Machine-learning estimates, not calculations

With surrogate r2SCAN+rVV10, we obtain for the NbB (001) (Cmcm)/Co (0001) (P63/mmc) interface a work of separation of 4.18 J/m².
With surrogate r2SCAN+rVV10, we obtain for Pa-3 PtAs2(100) on Fm-3m MgO(100) a work of separation of 0.56 J/m².
With surrogate r2SCAN+rVV10, we obtain for the LaZn (110) (Pm-3m)/TiAl3 (001) (I4/mmm) interface a work of separation of 2.58 J/m².
With surrogate r2SCAN+rVV10, we obtain for the TaRu (110) (P4/mmm)/SrTe (100) (Fm-3m) interface (remark: this method failed a lab check: work of separation) a work of separation of 1.24 J/m².